Machine-learning estimates, not calculations

compound	functional	remark	work of separation [J/m²]
Pm-3m YbIn(111) on Fm-3m ZrN(100)	ML-estimated r2SCAN+rVV10	-	1.66
TaGe2(10-11) [P6222] on BaWO4(112) [I41/a]	ML-estimated r2SCAN+rVV10	this method failed a lab check: work of separation	0.98
Co2FeAl(110) [Fm-3m] on PbTiO3(100) [Pm-3m]	ML-estimated r2SCAN+rVV10	this method failed a lab check: work of separation	1.63
TiGa3(101) [I4/mmm] on Cu2CdSiTe4(110) [I-42m]	ML-estimated r2SCAN+rVV10	this method failed a lab check: work of separation	1.32
B13C2(01-12) [R-3m] on InGaP2(100) [P-4m2] [zincblende (110)]	ML-estimated r2SCAN+rVV10	this method failed a lab check: work of separation	2.16
BaF2(111) [Fm-3m] on ZnS(111)B [F-43m]	ML-estimated r2SCAN+rVV10	-	0.54
ScSi(111) [Cmcm] on Ac(110) [Fm-3m]	ML-estimated r2SCAN+rVV10	-	1.49
P-3m1 Ni2In3(01-11) on C2 Ni5Ge3(100)	ML-estimated r2SCAN+rVV10	-	2.6
Hf(10-11) [P63/mmc] on BaS(100) [Fm-3m]	ML-estimated r2SCAN+rVV10	this method failed a lab check: work of separation	1.11
Cu2SnTe3(010) [Imm2] on CdS(100) [F-43m]	ML-estimated r2SCAN+rVV10	this method failed a lab check: work of separation	0.73
Ge(110) [Fd-3m] on CuBr(110) [F-43m]	ML-estimated r2SCAN+rVV10	-	1
NiAl(110) [Pm-3m] on MoO2(100) [P42/mnm]	ML-estimated r2SCAN+rVV10	-	1.42
Pt(111) on WO3(−101) (monoclinic tungsten trioxide structure)	ML-estimated r2SCAN+rVV10	this method failed a lab check: a work of adhesion's change between two substrates	0.53
SrHg(100) [Pm-3m] on HfB2(0001) [P6/mmm]	ML-estimated r2SCAN+rVV10	-	2.9
ZrB12(111) [Fm-3m] on TaNi2(110) [I4/mmm]	ML-estimated r2SCAN+rVV10	-	5.45
Be(10-11) [P63/mmc] on Tc(0001) [P63/mmc]	ML-estimated r2SCAN+rVV10	-	4.53
CoAl(110) [Pm-3m] on YPd3(100) [Pm-3m]	ML-estimated r2SCAN+rVV10	-	3.64
Nb3Se4(11-20) [P63/m] on CdSe(10-10) [P63mc]	ML-estimated r2SCAN+rVV10	this method failed a lab check: work of separation	0.55
Ag(001) on S-ended Ti2SC(0001) (211 MAX structure)	ML-estimated r2SCAN+rVV10	this method has passed no lab check, and failed one on pairs that react	1.63
Na(110) on SiC(110) (zinc blende structure)	ML-estimated r2SCAN+rVV10	this method failed its lab check	1.17
P63/mmc Os(0001) on P63/mmc Nb2GaC(10-10)	ML-estimated r2SCAN+rVV10	-	2.92
TaAs2(20-1) [C2/m] on Pt2Si3(0001) [P63/mmc]	ML-estimated r2SCAN+rVV10	-	1.9
HoHg(110) [Pm-3m] on Co(110) [Fm-3m]	ML-estimated r2SCAN+rVV10	-	3.05
Pm-3m TiRe(100) on Fm-3m NbN(100)	ML-estimated r2SCAN+rVV10	-	6.7
Ni2Si(001) [Pnma] on Rb2TeCl6(110) [Fm-3m]	ML-estimated r2SCAN+rVV10	this method failed a lab check: work of separation	0.59
FeSe2(101) [Pnnm] on InGaAs2(001) [P-4m2] [zincblende (100)]	ML-estimated r2SCAN+rVV10	-	0.96
ScPd3(100) [Pm-3m] on AuZn(110) [Pm-3m]	ML-estimated r2SCAN+rVV10	-	3.01
P21/c NdSe2(100) on P4/nmm BiOBr(001)	ML-estimated r2SCAN+rVV10	-	0.3
W2C(101) [Pbcn] on TiB(001) [Pnma]	ML-estimated r2SCAN+rVV10	-	5.31
PdCoO2(0001) [R-3m] on MoN(10-11) [P63mc]	ML-estimated r2SCAN+rVV10	-	4.49
Ta3B2(111) [P4/mbm] on BaCO3(100) [Pnma]	ML-estimated r2SCAN+rVV10	this method failed a lab check: work of separation	1.14
Pb(111) on a V-terminated SrVO3(001) substrate	ML-estimated r2SCAN+rVV10	this method has passed no lab check, and failed one on pairs that react	0.66